Surrogate-model predictions

4H-SiC (P63mc), defect pair of a Zn substitutional on C and an O substitutional on C / ML-estimated HSE06 / binding energy (positive if they attract) (Fermi level at mid-gap) 2.34 eV
Si, defect pair of Li on a lattice site and B on a lattice site / ML-predicted HSE06 / binding energy (positive if they attract) (between neutral defects) 0.88 eV
tetragonal rutile SnO2, defect pair of a Br substitutional on O and an Al substitutional on Sn / estimated HSE06 / binding energy (positive if they attract) (Al_Sn(+1) + Br_O(+1) → Al_Sn–Br_O(+2)) 1.51 eV
β-Ga2O3 (C2/m), Mo on Ga's site next to interstitial Ga / surrogate HSE06 / binding energy (positive if they attract) (between neutral defects) 0.76 eV
tetragonal SrTiO3, defect pair of a Sn substitutional on Sr and a P substitutional on Sr / surrogate HSE06 / binding energy (positive if they attract) (Fermi level at the conduction band's bottom) 0.58 eV
monoclinic ZrO2 (P21/c), interstitial N diffusion, q = +1 / ML-estimated HSE06 / migration barrier 2.47 eV
TiSi2 (Fddd), Te migration by the vacancy mechanism, C54, on Si's site, paired with a vacancy of Si / ML-r2SCAN / migration barrier 1.14 eV
orthorhombic YF3 (Pnma), interstitial I diffusion, q = -1 / ML-r2SCAN / migration barrier 0.88 eV
zinc-blende GaAs (F-43m), Li on Ga's site next to a vacancy of As / ML-estimated HSE06 / binding energy (positive if they attract) (Fermi level at the conduction band's bottom) 0.26 eV
ordered Hf0.5Zr0.5O2 (Pc), defect pair of a Zn substitutional on Hf and a La substitutional on Hf, an ordered alloy / ML-predicted HSE06 / binding energy (positive if they attract) (La_Hf(-1) + Zn_Hf(-2) → La_Hf–Zn_Hf(-3)) -0.03 eV
cuprite Cu2O (Pn-3m), interstitial Fe diffusion, q = +3 / ML-estimated r2SCAN / migration barrier 0.39 eV
AlN, defect pair of a Cl interstitial defect and a Si substitutional on Al / ML-HSE06 / binding energy (positive if they attract) (Si_Al(+1) + Cl_i(-1) → Si_Al–Cl_i(0)) 0.84 eV
zinc-blende Si0.5Ge0.5, defect pair of an O interstitial defect and a S substitutional on Ge, an ordered alloy / estimated HSE06 / binding energy (positive if they attract) (between neutral defects) 0.71 eV
zircon-type HfSiO4, defect pair of an O vacancy and a Te substitutional on O / ML-estimated HSE06 (remark: shallow levels aren't counted) / transition level above valence band (+4/+3) 0.99 eV
2H-WS2, defect pair of a Mg substitutional on W and a Br substitutional on S / ML-HSE06 / binding energy (positive if they attract) (Br_S(+1) + Mg_W(-3) → Br_S–Mg_W(-2)) 1.78 eV
β-Si3N4 (P63/m), defect pair of a Zr substitutional on Si and a Cd substitutional on Si / surrogate HSE06 / binding energy (positive if they attract) (Cd_Si(-1) + Zr_Si(0) → Cd_Si–Zr_Si(-1)) 0.21 eV
MgO, defect pair of a Co interstitial defect and a Ti substitutional on Mg / ML-predicted HSE06 (remark: shallow levels aren't counted) / transition level below conduction band (0/-1) 0.5 eV
zircon-type ZrSiO4 (I41/amd), vacancy-mediated C diffusion on the O sublattice, q = -2 / surrogate r2SCAN / migration barrier 3.89 eV
cubic In2O3, defect pair of the O self-interstitial and an Ag substitutional on In / estimated HSE06 (remark: shallow levels aren't counted) / transition level above valence band (+2/+1) 0.44 eV
alpha-Al2O3 (R-3c), Ca on Al's site next to interstitial F / estimated HSE06 (remark: shallow levels aren't counted) / transition level above valence band (0/-1) 1.49 eV
rutile TiO2 (P42/mnm), interstitial Al diffusion, q = +1 / ML-predicted r2SCAN / migration barrier 1.31 eV
monoclinic HfO2, defect pair of a vanadium interstitial defect and a Cu interstitial defect / surrogate HSE06 / binding energy (positive if they attract) (Cu_i(-1) + vanadium_i(0) → Cu_i–vanadium_i(-1)) 0.79 eV
sinoite (Si2N2O), defect pair of a Zn substitutional on Si and antisite N on the O sublattice / estimated HSE06 / binding energy (positive if they attract) (N_O(0) + Zn_Si(-2) → N_O–Zn_Si(-2)) 0.1 eV
ZnO, defect pair of a Mo substitutional on Zn and a Mg substitutional on Zn / ML-estimated HSE06 (remark: shallow levels aren't counted) / transition level above valence band (+3/+2) 0.8 eV